Estimates for ideal, clean interfaces

{"compound": "film of P21/c GeS2(001) on R-3m MgAl2Se4(0001)", "method": "estimated r2SCAN+rVV10", "work of separation W_sep [J/m²]": 0.21}
{"compound": "interface between Cu3Au(111) and Ta-ended Ta2N(10−11)", "method": "estimated r2SCAN+rVV10", "remark": "this method has passed no lab check, and failed one on pairs that react", "work of separation W_sep [J/m²]": 3.84}
{"compound": "P21/c MoO2(100) on Fd-3m ZrW2(110)", "method": "estimated r2SCAN+rVV10", "work of separation W_sep [J/m²]": 2.95}
{"compound": "film of Pnma SrY2O4(001) on F-43m BeTe(110)", "method": "estimated r2SCAN+rVV10", "work of separation W_sep [J/m²]": 0.96}